ML-r2SCAN+rVV10 gives the HfN(100)/1L-ZrS3 contact a unrelaxed work of separation of 3.63 J/m².

ML-HSE06 predicts that melt-quenched amorphous Si0.43Y0.29Al0.24Sc0.04O0.91N0.54 (remark: a learned potential made the glass) has an estimated gap with tail states of 4.29 eV.

ML-GGA-PBEsol gives Ti3VIr2Po in Fd-3m, cubic a bulk modulus of 179 GPa.

ML-r2SCAN with HSE06 band edges predicts that PdCu on H-terminated diamond(111) (remark: this method failed a lab check) has an electron barrier of 4.70 eV.